Rough figures, taken from calculations and perturbed at random.

Approximate r2SCAN+rVV10 with HSE06 band edges barrier height for electrons going from the bottom layer to the top layer for the MoxW1−xS2 (x = 0.75)/MoSe2 vdW heterojunction: about 0.09 eV.
Modelling the PdS2/BiTeI vdW heterojunction with approximate r2SCAN+rVV10 with HSE06 band edges, one finds that the barrier height for electrons going from the bottom layer to the top layer is 0.78 eV.
With the approximate r2SCAN+rVV10 with HSE06 band edges functional, the barrier height for electrons going from the bottom layer to the top layer for GeH on MoSSe works out to 0.10 eV.
Question: For the CaI2/CH vdW heterojunction, what is the barrier height for electrons going from the bottom layer to the top layer in approximate r2SCAN+rVV10 with HSE06 band edges? Answer: -1.25 eV.
For the MoxW1−xTe2 (x = 0.5)/ZrS2 vdW heterojunction (remark: unreliable, as it has next to no gap), the approximate r2SCAN+rVV10 with HSE06 band edges barrier height for electrons going from the bottom layer to the top layer is about 1.02 eV.
If approximate r2SCAN+rVV10 with HSE06 band edges is used for the HfSe3/ZrS2 vdW heterojunction, the resulting barrier height for electrons going from the bottom layer to the top layer is -0.08 eV.
In approximate r2SCAN+rVV10 with HSE06 band edges, the barrier height for electrons going from the bottom layer to the top layer associated with the SiH/WSTe vdW heterojunction is about 0.2 eV.
For MoSe2 on BiTeBr, the barrier height for electrons going from the bottom layer to the top layer at the approximate r2SCAN+rVV10 with HSE06 band edges level of theory is about 1.0 eV.
For MoSi2N4 on MoTe2, approximate r2SCAN+rVV10 with HSE06 band edges gives the barrier height for electrons going from the bottom layer to the top layer as -0.04 eV.
